Surrogate-model predictions

{"formula": "monoclinic HfO2", "sg": "#14", "case": "C interstitial next to Sn substituting for Hf (C_i–Sn_Hf)", "xc": "ML-estimated HSE06", "remark": "shallow levels aren't counted", "(2+/+) charge transition level below the CBM [eV]": 2.73}